ML-rev-vdW-DF2 predicts that Se1 Sn1 (space group Cmcm) has a predicted band-gap energy of 0.15 eV.
ML-r²SCAN+rVV10 predicts that VHSeS (space group R3m) has a predicted band-gap energy of 1.03 eV.
ML-r²SCAN predicts that Ca2 Ge3 Pt4 Sb1 (space group P-4m2) has a predicted band-gap energy of 0.00 eV.
ML-r²SCAN gives Au2 Hf1 Pt1 (space group Pmmn) a predicted band-gap energy of 0.00 eV.
ML-r²SCAN+U predicts that Y3Co5Ni5Bi2O20 (space group P-1) has a predicted band-gap energy of 1.07 eV.
ML-r²SCAN+U+rVV10 gives Ba1 Mn1 O2 (space group Pnma) a predicted band-gap energy of 2.19 eV.
ML-r²SCAN+U predicts that Fe1 O6 Sn1 Sr1 (space group C2) has a predicted band-gap energy of 0.68 eV.
ML-r²SCAN+rVV10 predicts that C20H15Br2NO (space group P-1) has a predicted band-gap energy of 2.70 eV.